# A fitted model's guesses for possibly hypothetical materials (not simulated directly)

crystal & symmetry & system & method & energy to exchange two nearby atoms [eV] \\
\hline
lithium titanium copper sulfide (Li₆Ti₈CuS₁₇) & P-1 & Li–Ti antisite pair, charge: 0 & ML-DFT (r2SCAN) & 0.5 \\